Q: What does ML-DFT (r2SCAN) give for La6Au2In (Immm)?
A: The heat of formation is -0.5 eV atom⁻¹.